{"formula": "Mn3Al2Pd5Pt", "sg": "Imma", "xc": "ML-DFT-r2SCAN", "mean sound velocity vm [km s⁻¹]": 2.8}